# Estimates from a network trained on simulations

compound	theory	valence band offset of the film with respect to the substrate [eV]
CsCl(110) deposited on Cu2SiSe3(010)	ML-r²SCAN+rVV10 with HSE06 band edges	-2.7
Pnnm OsAs2(101) on Fd-3m C(111)	ML-r²SCAN+rVV10 with HSE06 band edges	0.7
F-43m InSb(110) on Cmce CaGeN2(010)	ML-r²SCAN+rVV10 with HSE06 band edges	1.1
CsO(010) deposited on cubic LaAlO3(110)	ML-r²SCAN+rVV10 with HSE06 band edges	2.3
R-3m RbLuSe2(10-14) on Fm-3m Ar(100)	ML-r²SCAN+rVV10 with HSE06 band edges	6.3
CaSnF6(01-12) deposited on Cr2O3(0001)	ML-r²SCAN+rVV10 with HSE06 band edges	-4.4
I41/amd ThCl4(001) on Fddd SrN6(001)	ML-r²SCAN+rVV10 with HSE06 band edges	-0.7
BaAl2Te4(100) deposited on MgF2(101)	ML-r²SCAN+rVV10 with HSE06 band edges	5.0